Estimates from a network trained on simulations (not first-principles results):

ML-r2SCAN with HSE06's shift gives 58.3HfO2·14.3B2O3·27.4ZrO2 glass (remark: a learned potential made the glass; this method failed a lab check) a predicted band gap energy by the Tauc method of 5.39 eV.
ML-r2SCAN with HSE06's shift predicts that 62SnO2·23ZnO·15HfO2 glass (remark: a learned potential made the glass; this method failed a lab check) has a predicted band gap energy by the Tauc method of 2.67 eV.
ML-r2SCAN with HSE06's shift predicts that Si0.4Y0.34B0.26O1.054N0.431 glass (remark: a learned potential made the glass; this method failed a lab check) has a predicted band gap energy by the Tauc method of 4.87 eV.
ML-r2SCAN with HSE06's shift predicts that 50.4Ta2O5·49.6SrO glass (remark: a learned potential made the glass; this method failed a lab check) has a predicted band gap energy by the Tauc method of 4.95 eV.
ML-r2SCAN with HSE06's shift predicts that amorphous Al50Ti38Nb12 oxide (remark: a learned potential made the glass; this method failed a lab check) has a predicted band gap energy by the Tauc method of 4.21 eV.
ML-r2SCAN with HSE06's shift gives amorphous Sn11Te78Se11 (remark: a learned potential made the glass; this method failed a lab check) a predicted band gap energy by the Tauc method of 0.37 eV.
ML-r2SCAN with HSE06's shift gives Hf0.92Si0.04Mg0.04O0.92N0.694 glass (remark: a learned potential made the glass; this method failed a lab check) a predicted band gap energy by the Tauc method of 3.41 eV.
ML-r2SCAN with HSE06's shift predicts that Si0.71Ca0.29O0.684N0.684 glass (remark: a learned potential made the glass; this method failed a lab check) has a predicted band gap energy by the Tauc method of 5.07 eV.
ML-r2SCAN with HSE06's shift gives 53Ta2O5·47Na2O glass (remark: a learned potential made the glass; this method failed a lab check) a predicted band gap energy by the Tauc method of 4.88 eV.
ML-r2SCAN with HSE06's shift predicts that 73SiO2·12.4Al2O3·14.6CaO glass (remark: a learned potential made the glass; this method failed a lab check) has a predicted band gap energy by the Tauc method of 6.83 eV.
ML-r2SCAN with HSE06's shift predicts that amorphous Sb24Te35S41 (remark: a learned potential made the glass; this method failed a lab check) has a predicted band gap energy by the Tauc method of 0.84 eV.
ML-r2SCAN with HSE06's shift gives 55.4Ta2O5·34.7PbO·9.9P2O5 glass (remark: a learned potential made the glass; this method failed a lab check) a predicted band gap energy by the Tauc method of 4.47 eV.